Calculated results with some random noise added

compound  space group  case  theory  remark  result
HfZrO<sub>4</sub>  Pc  lanthanum–carbon defect pair (LaZr–CO), ordered arrangement of the alloy atoms  approximate DFT-HSE06  -  (-1/-3) level relative to the valence band maximum 3.31 eV
corundum (Al<sub>2</sub>O<sub>3</sub>)  -  zirconium–zinc defect pair (ZrAl–ZnAl)  approximate DFT-HSE06  Zn_Al–Zr_Al(-3) has rearranged away from the named sites; some electrons of Zn_Al–Zr_Al(-3) may be the host's own  (-1/-3) level relative to the valence band maximum 8.34 eV
α-Ge  -  oxygen–fluorine defect pair (O<sub>i</sub>–F<sub>i</sub>)  approximate DFT-HSE06  -  (+1/-1) level relative to the valence band maximum 0.37 eV
InGaZnO<sub>4</sub>  P2/m  oxygen–indium divacancy (VO–VIn), ordered arrangement of the alloy atoms  approximate DFT-HSE06  the host may rearrange around v_In–v_O(+2); a lower state of v_In–v_O(+2) may be missing  (+2/0) level relative to the valence band maximum 0.22 eV